According to ML-r²SCAN+rVV10, Pr2SnS2O2 (space group C2/m) has an incompressibility of 73 GPa. According to ML-HSE06 hybrid DFT, InGa₃Se₅ (space group #1) has an estimated band gap of 2.5 eV. At the ML-HSE06 hybrid DFT level, InScTe (space group I4/mmm) shows an estimated band gap of 0.0 eV. At the ML-r²SCAN and r²SCAN+rVV10 level, HfZr₂Pb₃Cl₁₈ (space group #21) shows an ε_inf of 3.6. At the ML-r²SCAN and r²SCAN+rVV10 level, CaMgS₂ (space group #156) shows an ε_inf of 4.1. According to ML-r²SCAN with HSE06 band edges, samarium incorporated on the magnesium sublattice in Mg₂TiO₄ (space group #91) (optimal growth conditions for forming the defect) (remark: further charges may be stable) has a defect formation energy at mid-gap of -0.1 eV. At the ML-HSE06 hybrid DFT level, K₃Cd₂Si₂AgSe₈ (space group #2) shows a low-frequency dielectric constant of 9. At the ML-r²SCAN with HSE06 band edges level, PtSn₂ on O-terminated diamond(100) (remark: this method failed a lab check) shows an electron injection barrier of 3.1 eV. According to ML-r2SCAN meta-GGA, MnAl2PdO6 (space group Pc) has an ε_inf of 7.0. At the ML-r²SCAN+U+rVV10 level, NiH₂I₂ (space group #12) shows an estimated band gap of 1.8 eV. According to ML-r²SCAN+U, PbMg2VF8 (space group Cmmm) has a modulus of rigidity of 32 GPa. At the ML-r2SCAN meta-GGA level, Ta3Tl on amorphous Al2O3 with 7 O/nm² between them (remark: a learned potential made the glass; this method failed a lab check) shows a gate electrode EWF of 4.4 eV. At the ML-HSE06 hybrid DFT level, glassy Ge₁₆As₃₃Te₂₆Se₂₅ (remark: a learned potential made the glass) shows an estimated energy gap excluding band tails of 1.7 eV. At the ML-r²SCAN+rVV10 level, Fm-3m YB12(110) on Fm-3m SnTe(110) (remark: this method failed a lab check) shows a separation work of 1.4 J m-2. At the ML-HSE06 + spin-orbit coupling level, the interface of Ge₀.₁₂₅Si₀.₈₇₅ with Ge₀.₈₄₃₇₅Si₀.₁₅₆₂₅ on a (110) GaAs substrate (remark: this method failed a lab check) shows a conduction band offset ΔEc (positive if lower in Si₀.₈₇₅Ge₀.₁₂₅) of 0.4 eV. At the ML-HSE06 + spin-orbit coupling level, the interface of GaSb₀.₅As₀.₅ with InP on a (110) Ge substrate (remark: this method failed a lab check) shows a valence band offset ΔEv (positive if lower in InP) of 0.9 eV.